Q: What does ML-DFT-HSE06 give for Ag2Sc2GeO6 (C2/m, no. 12)?
A: The electronic contribution to the dielectric constant is 3.93.